# Surrogate-model predictions

Within ML-r2SCAN, ZnPd2La in R-3m is found to have a single-crystal elastic constant C33 of 118 GPa.

WUK2Cl2O6 in P21/m (at 300 K) was studied in ML-r2SCAN, where its phonon thermal conductivity parallel to c equals 0.52 W/m·K.

Within ML-r2SCAN, UCuRa2O6 in I4/m is found to have a heat capacity per unit mass at constant volume and 298 K of 0.256 J/(g K).

Fe2In2MgHf3C3 in Pm was studied in ML-r2SCAN, where its Debye temp. equals 382 K.